# Predictions of a model fitted to DFT for materials that may not exist (not calculations)

[ML-r²SCAN+rVV10 with HSE06 band edges] ordered Hg0.75Cd0.25Te [P-43m, No. 215], antimony replacing cadmium, in the growth that favours it most (remark: further charges may be stable): defect formation energy at mid-gap = 0.31 eV
[ML-HSE06] amorphous As16Ge24Sb14Se46 (remark: a learned potential made the glass): predicted bandgap without tail states = 1.78 eV